Output of a DFT surrogate:

When ordered GaAs0.75P0.25 (P2_12_12_1, no. 19) is calculated with ML-r²SCAN and r²SCAN+rVV10, the optical permittivity ε_opt is 11.0.

We ran ML-r2SCAN meta-GGA on the (Sr_Ru + Ru_Sr) defect complex in Sr8CuRuS10 (P-1, no. 2) (charge: 0) and found that its formation energy of a pair of neighbouring anti-site defects is 1.62 eV.